Machine-learning estimates, not calculations

{"formula": "4H-SiC", "sg": "P63mc", "case": "Cl on C's site next to Mg on C's site", "xc": "estimated HSE06", "remark": "shallow levels aren't counted", "transition level above valence band (0/-1) [eV]": 2.73}
{"formula": "diamond cubic silicon", "sg": "No. 227", "case": "oxygen on a lattice site adjacent to an interstitial chlorine atom (O(Si)–Cl(i))", "xc": "surrogate HSE06", "remark": "shallow levels aren't counted", "transition level above valence band (+1/0) [eV]": 0.66}
{"formula": "wurtzite AlN", "sg": "P63mc", "case": "Ga on Al's site next to interstitial Fe", "xc": "ML-predicted HSE06", "remark": "shallow levels aren't counted", "transition level above valence band (+1/0) [eV]": 3.4}
{"formula": "monoclinic hafnium oxide", "sg": "No. 14", "case": "zirconium atom occupying a hafnium lattice site adjacent to an interstitial hydrogen atom (Zr(Hf)–H(i))", "xc": "ML-estimated HSE06", "remark": "shallow levels aren't counted", "transition level above valence band (+1/-1) [eV]": 4}
{"formula": "cubic indium phosphide", "sg": "No. 216", "case": "nitrogen atom occupying a phosphorus lattice site adjacent to an indium vacancy defect (NP–VIn)", "xc": "ML-estimated HSE06", "remark": "shallow levels aren't counted", "transition level above valence band (-1/-2) [eV]": 0.65}
{"formula": "α-alumina", "case": "indium atom occupying an aluminum lattice site adjacent to a tin atom occupying an aluminum lattice site (InAl–SnAl)", "xc": "estimated HSE06", "remark": "shallow levels aren't counted", "transition level above valence band (+1/-1) [eV]": 5.72}
{"formula": "diamond (carbon)", "case": "antimony on a lattice site adjacent to a carbon self-interstitial (Sb(C)–C(i))", "xc": "estimated HSE06", "remark": "shallow levels aren't counted", "transition level above valence band (0/-1) [eV]": 4.06}
{"formula": "hexagonal boron nitride", "case": "indium atom occupying a boron lattice site adjacent to a tantalum atom occupying a boron lattice site (InB–TaB)", "xc": "ML-estimated HSE06", "remark": "shallow levels aren't counted", "transition level above valence band (+1/0) [eV]": 3.05}
{"formula": "β-Ga2O3", "sg": "C2/m", "case": "C on O's site next to interstitial Mn", "xc": "ML-HSE06", "remark": "shallow levels aren't counted", "transition level above valence band (+3/+2) [eV]": 1.79}
{"formula": "bixbyite indium oxide", "case": "beryllium atom occupying an indium lattice site adjacent to an iodine atom occupying an oxygen lattice site (BeIn–IO)", "xc": "estimated HSE06", "remark": "shallow levels aren't counted", "transition level above valence band (+3/+2) [eV]": 0.52}
{"formula": "zinc-blende gallium phosphide", "case": "manganese atom occupying a gallium lattice site adjacent to a zirconium atom occupying a gallium lattice site (MnGa–ZrGa)", "xc": "ML-HSE06", "remark": "shallow levels aren't counted", "transition level above valence band (+1/0) [eV]": 0.29}
{"formula": "monoclinic zirconia", "sg": "No. 14", "case": "chlorine atom occupying an oxygen lattice site adjacent to a tellurium atom occupying an oxygen lattice site (ClO–TeO)", "xc": "ML-predicted HSE06", "remark": "shallow levels aren't counted", "transition level above valence band (+5/+3) [eV]": 1.04}
{"formula": "germanium-I", "case": "lattice vacancy adjacent to an interstitial carbon atom (Vac(Ge)–C(i))", "xc": "surrogate HSE06", "remark": "shallow levels aren't counted", "transition level above valence band (-1/-2) [eV]": 0.52}
{"formula": "wurtzite GaN", "sg": "P63mc", "case": "Cd on Ga's site next to interstitial O", "xc": "estimated HSE06", "remark": "shallow levels aren't counted", "transition level above valence band (0/-1) [eV]": 1.19}
{"formula": "molybdenite (molybdenum disulfide)", "sg": "No. 194", "case": "carbon atom occupying a molybdenum lattice site adjacent to a silicon atom occupying a molybdenum lattice site (CMo–SiMo)", "xc": "ML-predicted HSE06", "remark": "shallow levels aren't counted", "transition level above valence band (-1/-2) [eV]": 0.63}
{"formula": "zinc-blende ZnTe", "case": "nitrogen atom occupying a tellurium lattice site adjacent to an interstitial nickel atom (N(Te)–Ni(i))", "xc": "ML-predicted HSE06", "remark": "shallow levels aren't counted", "transition level above valence band (0/-1) [eV]": 0.9}
{"formula": "alpha-quartz silica", "sg": "No. 154", "case": "interstitial hydrogen atom adjacent to an interstitial potassium atom (H(i)–K(i))", "xc": "ML-predicted HSE06", "remark": "shallow levels aren't counted", "transition level above valence band (0/-2) [eV]": 7.69}
{"formula": "zinc-blende ZnS", "sg": "No. 216", "case": "interstitial beryllium atom adjacent to an interstitial sodium atom (Be(i)–Na(i))", "xc": "ML-estimated HSE06", "remark": "shallow levels aren't counted", "transition level above valence band (+3/+1) [eV]": 1.97}
{"formula": "magnesium oxide", "sg": "No. 225", "case": "aluminum atom occupying a magnesium lattice site adjacent to an interstitial cobalt atom (Al(Mg)–Co(i))", "xc": "ML-estimated HSE06", "remark": "shallow levels aren't counted", "transition level above valence band (+2/+1) [eV]": 4.91}
{"formula": "ordered Hf0.5Zr0.5O2", "sg": "No. 7", "case": "lanthanum atom occupying a hafnium lattice site adjacent to an interstitial chromium atom (La(Hf)–Cr(i)), an ordered alloy", "xc": "ML-HSE06", "remark": "shallow levels aren't counted", "transition level above valence band (-2/-3) [eV]": 5.32}
{"formula": "rutile tin dioxide", "sg": "No. 136", "case": "hafnium atom occupying a tin lattice site adjacent to a tin vacancy defect (HfSn–VSn)", "xc": "ML-estimated HSE06", "remark": "shallow levels aren't counted", "transition level above valence band (-3/-4) [eV]": 2.59}